These calculated values have been blurred a little, so none is exact.

As for a vacancy on the In sublattice in zinc-blende indium(III) phosphide (F4̄3m) (remark: v_In can rearrange into a lower defect), the double acceptor level (-1/-2) above Ev with approximate r²SCAN comes out at 0.7 eV.
Property: donor level (+1/0) above Ev; system: a vacancy on the O sublattice in ceria (cerium(IV) oxide) (Fm3̄m) (remark: a lower state of v_O(0) may be missing; a lower state of v_O(+1) may be missing); approximate HSE value: 3.1 eV.
At the approximate HSE level, the acceptor ionization energy (0/-1) for a vacancy on the C sublattice adjacent to P substituting for Si in 4H-carborundum is 2.6 eV.
The entry for Lu on Hf's site in monoclinic HfO2 (P21/c) records the approximate HSE acceptor ionization energy (0/-1) as about 0.16 eV.
The short answer is that the approximate PBE0 double donor level (+2/+1) above Ev for N substituting for O adjacent to Hf substituting for Si in low quartz (silicon dioxide) is 1.81 eV.
As for Sr substituting for Hf adjacent to C substituting for O in ferroelectric orthorhombic hafnium dioxide, the transition level (-3/-4) above Ev with approximate PBE0 comes out at about 4.55 eV.
Entry for Si substituting for Ga adjacent to O substituting for P in zinc-blende gallium(III) phosphide: approximate HSE transition level (+2/0) above Ev = 1.10 eV.
System: Y substituting for Zr adjacent to W substituting for Hf in monoclinic hafnium zirconate (Pc, chemically ordered alloy); functional: approximate PBE0; double acceptor level (-1/-2) above Ev: about 5.7 eV.
Using approximate HSE, we find that the triple donor level (+3/+2) above Ev for C substituting for N adjacent to As substituting for N in wurtzite gallium(III) nitride is about -0.24 eV.
With the approximate r²SCAN functional, the transition level (-1/-3) above Ev for P on Si's site in HfSiO4 (I41/amd) (remark: some electrons of P_Si(-3) may be the host's own) works out to 5.85 eV.
According to approximate PBE0, the transition level (+2/0) above Ev for Nb on Hf's site next to interstitial N in monoclinic HfO2 (P21/c) (remark: Nb_Hf–N_i can rearrange into a lower defect) equals 2.67 eV.
For a vacancy of Zn next to a vacancy of Zn in InGaZnO4 (P2/m, an ordered alloy) (remark: v_Zn–v_Zn(-4) may not be converged; v_Zn–v_Zn can rearrange into a lower defect), the approximate HSE transition level (-3/-4) above Ev is 2.20 eV.
For the donor level (+1/0) above Ev for N substituting for O adjacent to Cl substituting for O in monoclinic gallia, the approximate r²SCAN value is 1.68 eV.
Our approximate HSE estimate of the acceptor ionization energy (0/-1) for Al on B's site next to C on B's site in h-BN (P63/mmc) is 4.30 eV.
For Zr substituting for Ga adjacent to Be substituting for Ga in β-gallia, we find the approximate PBE0 donor level (+1/0) above Ev to be 1.4 eV.
Q: What is the approximate HSE acceptor ionization energy (0/-1) for a vacancy on the In sublattice adjacent to Mo substituting for In in c-indium sesquioxide (remark: at or just beyond a band edge in HSE06)? A: 2.47 eV.
